Estimates for ideal, clean interfaces

| Formula | Method | Remark | Result |
|---|---|---|---|
| cubic ScSb(100)/hexagonal Ti2AlC(0001) | surrogate r2SCAN+rVV10 | - | interface separation energy 2.85 J/m² |
| R-3 Mo3Te4(10-11) on Fm-3m SrO(100) | surrogate r2SCAN+rVV10 | this method failed a lab check: work of separation | interface separation energy 0.61 J/m² |
| cubic TiN(100)/tetragonal FePt(001) | surrogate r2SCAN+rVV10 | - | interface separation energy 2.68 J/m² |
| Ba(110) on a Ta2O5(110) (B-type pentoxide structure) substrate | surrogate r2SCAN+rVV10 | this method failed a lab check: a work of adhesion's change between two substrates | work of interfacial separation per unit area 1.74 J/m² |
| Pnma IrGe(101) on P-3m1 Ta2C(0001) | surrogate r2SCAN+rVV10 | - | interface separation energy 4.95 J/m² |
| cubic Co2FeAl(100)/tetragonal NiF2(110) | surrogate r2SCAN+rVV10 | this method failed a lab check: work of separation | interface separation energy 1 J/m² |
| tetragonal V3B2(201)/tetragonal W2B(001) | surrogate r2SCAN+rVV10 | - | interface separation energy 5.87 J/m² |
| P-3m1 ZrTe2(0001) on P6/mmm ThNi2(10-11) | surrogate r2SCAN+rVV10 | - | interface separation energy 1.32 J/m² |
| Fm-3m ThSe(100) on Pm-3m HoMg(100) | surrogate r2SCAN+rVV10 | - | interface separation energy 1.41 J/m² |
| cubic ErMg(110)/trigonal Ta2C(0001) | surrogate r2SCAN+rVV10 | - | interface separation energy 3.27 J/m² |
| cubic PdAs2(111)/hexagonal Ta2GaC(0001) | surrogate r2SCAN+rVV10 | - | interface separation energy 3.8 J/m² |
| hexagonal Zr2InN(0001)/hexagonal NbGe2(10-10) | surrogate r2SCAN+rVV10 | - | interface separation energy 3.5 J/m² |
| cubic YIr2(100)/rhombohedral LaCuO3(11-20) | surrogate r2SCAN+rVV10 | - | interface separation energy 3.75 J/m² |
| cubic YB12(111)/tetragonal TaBO4(110) | surrogate r2SCAN+rVV10 | this method failed a lab check: work of separation | interface separation energy 2.22 J/m² |
| cubic HfRu(100)/cubic Li(110) | surrogate r2SCAN+rVV10 | - | interface separation energy 2.61 J/m² |
| P4/mmm NbIr(100) on P6/mmm ZrB2(0001) | surrogate r2SCAN+rVV10 | - | interface separation energy 6.27 J/m² |
| tetragonal MoO2(100)/orthorhombic Zr2Se(100) | surrogate r2SCAN+rVV10 | - | interface separation energy 1.54 J/m² |
| hexagonal TaSi2(10-10)/orthorhombic Ta5B6(010) | surrogate r2SCAN+rVV10 | - | interface separation energy 4.02 J/m² |
| hexagonal TiB2(10-11)/cubic BaF2(111) | surrogate r2SCAN+rVV10 | this method failed a lab check: work of separation | interface separation energy 0.85 J/m² |
| AgMg(110) on a MoB(110) (α-MoB structure) substrate | surrogate r2SCAN+rVV10 | this method has passed no lab check, and failed one on pairs that react | work of interfacial separation per unit area 2.48 J/m² |
| cubic PrCd(100)/orthorhombic Cs2S3(010) | surrogate r2SCAN+rVV10 | this method failed a lab check: work of separation | interface separation energy 1.62 J/m² |
| Fd-3m YRh2(110) on I41/a CaMoO4(001) | surrogate r2SCAN+rVV10 | this method failed a lab check: work of separation | interface separation energy 1.51 J/m² |
| cubic ZrC(100)/monoclinic Sc2Si2O7(110) | surrogate r2SCAN+rVV10 | this method failed a lab check: work of separation | interface separation energy 1.48 J/m² |
| P63/mmc Pt2Si3(0001) on P-3m1 Nd2O3(0001) | surrogate r2SCAN+rVV10 | this method failed a lab check: work of separation | interface separation energy 1.96 J/m² |
| P4/mbm YB4(001) on I4/mcm Ba3SiO5(001) | surrogate r2SCAN+rVV10 | this method failed a lab check: work of separation | interface separation energy 2.22 J/m² |
| hexagonal Tl(10-10)/cubic Pt(100) | surrogate r2SCAN+rVV10 | - | interface separation energy 2.99 J/m² |
| cubic Ac(100)/tetragonal BiOCl(001) | surrogate r2SCAN+rVV10 | this method failed a lab check: work of separation | interface separation energy 0.9 J/m² |
| cubic Mo3Ga(100)/cubic BaNbO3(111) | surrogate r2SCAN+rVV10 | - | interface separation energy 3.35 J/m² |
| Fm-3m Au(110) on Pm-3m ScF3(100) | surrogate r2SCAN+rVV10 | this method failed a lab check: work of separation | interface separation energy 0.45 J/m² |
| Cmcm ScGe(111) on Pnnm Pd2B(101) | surrogate r2SCAN+rVV10 | - | interface separation energy 2.73 J/m² |
| tetragonal Ti5Te4(100)/cubic Rb2PbCl6(110) | surrogate r2SCAN+rVV10 | this method failed a lab check: work of separation | interface separation energy 1.36 J/m² |
| tetragonal HfO2(100)/cubic RbCaF3(110) | surrogate r2SCAN+rVV10 | - | interface separation energy 1.57 J/m² |